Machine-learning estimates, not calculations

Crystal	Symmetry	System	Theory	Result
baddeleyite-type hafnium dioxide	-	missing Hf atom next to the N interstitial	ML-predicted HSE06	binding energy (positive if they attract) (v_Hf(-2) + N_i(+1) → v_Hf–N_i(-1)) 4.72 eV
4H-silicon carbide	P63mc	diffusion of C-site Li via C vacancies, charge state +1	ML-HSE06	migration barrier 4.46 eV